Values estimated by a neural network for known or invented materials (not calculations)

* Fe2CeI8 [C2/m]: ML-r2SCAN+U+rVV10 shifted to the HSE06 gap birefringence (λ = 589 nm) 0.6
* Na3AlPSe3S2 [P2/c]: ML-r2SCAN shifted to the HSE06 gap birefringence (λ = 589 nm) 0.14
* Cs2RaRuBr6F2 [C2/c]: ML-r2SCAN+rVV10 shifted to the HSE06 gap birefringence (λ = 589 nm) 0.24
* Ga2PtBr8 [C2/c]: ML-r2SCAN+U+rVV10 shifted to the HSE06 gap birefringence (λ = 589 nm) 0.16
* C23Li14F2O [P-1]: ML-r2SCAN+rVV10 shifted to the HSE06 gap birefringence (λ = 589 nm) 1.0
* RbNiPS4 [I4/mcm]: ML-r2SCAN+rVV10 shifted to the HSE06 gap birefringence (λ = 589 nm) 0.4
* Pd4Nb2O9 [P-3c1]: ML-r2SCAN+U shifted to the HSE06 gap birefringence (λ = 589 nm) 0.3
* KRe6Se8Cl3 [P-1]: ML-r2SCAN shifted to the HSE06 gap birefringence (λ = 589 nm) 0.21
* Cs2MoO2S2 [P2_1]: ML-r2SCAN shifted to the HSE06 gap birefringence (λ = 589 nm) 0.19
* YSbO4 [P-1]: ML-r2SCAN shifted to the HSE06 gap birefringence (λ = 589 nm) 0.04
* Ca3Ni2O4I2 [I4/mmm]: ML-r2SCAN+rVV10 shifted to the HSE06 gap birefringence (λ = 589 nm) 0.09
* Cu3AgP8 [P1]: ML-r2SCAN shifted to the HSE06 gap birefringence (λ = 589 nm) 0.3
* C7H9Hf2O4P [P-1]: ML-r2SCAN+rVV10 shifted to the HSE06 gap birefringence (λ = 589 nm) 0.15
* MgZnGe3Te5 [R3m]: ML-r2SCAN+rVV10 shifted to the HSE06 gap birefringence (λ = 589 nm) 0.8
* LuNaO2 [P4_2/mnm]: ML-r2SCAN+rVV10 shifted to the HSE06 gap birefringence (λ = 589 nm) 0.03
* Ba4OBr6 [P6_3mc]: ML-r2SCAN+rVV10 shifted to the HSE06 gap birefringence (λ = 589 nm) 0.006